Surrogate-model predictions:

Q: What does ML-r²SCAN+rVV10 give for cubic rubidium indium magnesium bromide Rb2InMgBr6 (space group Fm-3m)?
A: The net magnetization is 0.00 μB per atom.